This document contains no calculations or measurements, only machine-learned estimates of what each named method would give. Some random noise has been added.

Using ML-estimated r²SCAN, we find that the solute segregation energy (energy with the dopant at its preferred interface site less that with it in the semiconductor) for the Ni2Ge/Ge (001) heterointerface hosting substitutional gallium (remark: an idealized interface) is -0.5 eV.
The entry for the sulfur interstitial at the plane of contact between Hf5Ga3 and Si (001) (remark: an idealized interface) records the ML-estimated r²SCAN segregation energy (energy change on moving the dopant from inside the semiconductor to its most stable interface site) as -2.8 eV.
Density functional theory with ML-estimated r²SCAN puts the segregation energy (minimum dopant energy over interface sites minus its energy within the semiconductor) for an interface between amorphous Sc2O3 and Si3Ge (001) containing the Mo_i defect (remark: an idealized interface; a learned potential made the glass) at 0.0 eV.
We consider one carbon atom in place of a host Si atom sitting between the Ni3Sn4 (relaxed from COD 2106093) film and the Si (001) surface (remark: an idealized interface), for which the ML-estimated r²SCAN minimum segregation energy (interface minus semiconductor interior, at the most favourable site) is -0.8 eV.
The short answer is that the ML-estimated r²SCAN interface segregation energy for interstitial manganese at the Si (001) face beneath a layer of amorphous B0.9Hf0.1O1.55 (remark: an idealized interface; a learned potential made the glass) is 0.3 eV.
The ML-estimated r²SCAN functional places the segregation energy for bismuth at a site normally held by Si sitting between the VRh3 (relaxed from COD 1523066) film and the SiGe (001) surface (remark: an idealized interface) at about -1.49 eV.
The minimum segregation energy (interface minus semiconductor interior, at the most favourable site) for one tin atom in place of a host Si atom at the interface of SiGe (001) with an overlayer of Na (bcc) (remark: an idealized interface), according to ML-estimated r²SCAN, is -0.1 eV.
This section concerns an interstitial silver atom at the plane of contact between NiSi2 and Si (110) (remark: an idealized interface), whose best-site segregation energy in ML-estimated r²SCAN is -1.2 eV.
This section concerns one nickel atom in an interstitial position at the boundary between Si (110) and a film of La (fcc) (remark: an idealized interface), whose segregation energy (negative when the best interface site is more stable than a site inside the semiconductor) in ML-estimated r²SCAN is -1.6 eV.
The segregation energy per dopant atom for CoSi on Si (111) with arsenic at a site normally held by Si at the interface (remark: an idealized interface), according to ML-estimated r²SCAN, is about -0.5 eV.
ML-estimated r²SCAN | one titanium atom in an interstitial position at the interface that Ge (001) forms with Pt3Si (remark: an idealized interface) | segregation energy (final minus initial energy as the dopant leaves the semiconductor interior for the best interface site) | about -2.07 eV
Density functional theory with ML-estimated r²SCAN puts the segregation energy for ruthenium at an interstitial site located at the SiGe (110)/Pb (fcc) boundary (remark: an idealized interface) at -1.6 eV.
In the case of the Bi (arsenic type)/Si (111) heterointerface hosting tellurium on the Si sublattice (remark: an idealized interface), the segregation energy (energy change on moving the dopant from inside the semiconductor to its most stable interface site) from ML-estimated r²SCAN is -1.8 eV.
In the case of an interstitial scandium atom at the interface of amorphous La0.8Si0.2O1.6 on Si (001) (remark: an idealized interface; a learned potential made the glass), the minimum segregation energy (interface minus semiconductor interior, at the most favourable site) from ML-estimated r²SCAN is -1.8 eV.
System: a single palladium interstitial at the interface of NbRh3 (relaxed from COD 1539040) on Si (001) (remark: an idealized interface); functional: ML-estimated r²SCAN; segregation energy (negative when the best interface site is more stable than a site inside the semiconductor): -1.7 eV.
